Estimates for ideal, clean interfaces

Crystal  Method  Remark  Result
tetragonal SrGa4(103) deposited on face-centered cubic Rh(111)  ML-estimated r²SCAN+rVV10  -  interface separation energy 3.15 J/m²
AlB2-type YbSi2(10-11) deposited on rhombohedral HgIn(10-14)  ML-estimated r²SCAN+rVV10  -  interface separation energy 1.13 J/m²
cubic YH2(111) deposited on cubic YMg(100)  ML-estimated r²SCAN+rVV10  -  interface separation energy 1.44 J/m²
Fm-3m DyH2(111) on I-42d CuInTe2(001)  ML-estimated r²SCAN+rVV10  this method failed a lab check: work of separation  interface separation energy 1.2 J/m²
orthorhombic LaRh(001) deposited on α-Ga(100)  ML-estimated r²SCAN+rVV10  -  interface separation energy 2.31 J/m²
rhombohedral KLaO2(0001) deposited on hexagonal ZnS(10-10) [4H polytype]  ML-estimated r²SCAN+rVV10  -  interface separation energy 0.29 J/m²
rhombohedral AgScO2(01-12) deposited on orthorhombic SrSnO3(010)  ML-estimated r²SCAN+rVV10  -  interface separation energy 1.22 J/m²
orthorhombic BaAg2(011) deposited on orthorhombic SrSn(001)  ML-estimated r²SCAN+rVV10  -  interface separation energy 1.27 J/m²
Pm-3m VTc(110) on I4/mmm SrGa4(101)  ML-estimated r²SCAN+rVV10  -  interface separation energy 3.39 J/m²
face-centered cubic Pd(110) deposited on orthorhombic perovskite BaPbO3(121)  ML-estimated r²SCAN+rVV10  this method failed a lab check: work of separation  interface separation energy 1.92 J/m²
Sr(001) coating on Ni2Si(101)  ML-estimated r²SCAN+rVV10  this method has passed no lab check, and failed one on pairs that react  work of interfacial separation per unit area 2.1 J/m²
I4/mmm HfH2(101) on R-3m RbSmO2(10-14)  ML-estimated r²SCAN+rVV10  this method failed a lab check: work of separation  interface separation energy 0.77 J/m²
tetragonal Ti5Si4(001) deposited on cubic Mo3Ga(110)  ML-estimated r²SCAN+rVV10  -  interface separation energy 4.72 J/m²
cubic HoTl(111) deposited on cubic Sc3InN(100)  ML-estimated r²SCAN+rVV10  -  interface separation energy 2.35 J/m²
hexagonal Cd(10-10) deposited on cubic ScAs(100)  ML-estimated r²SCAN+rVV10  -  interface separation energy 0.91 J/m²
vacancy-ordered double perovskite Cs2ZrCl6(110) deposited on rhombohedral LaAlO3(11-20)  ML-estimated r²SCAN+rVV10  -  interface separation energy 0.64 J/m²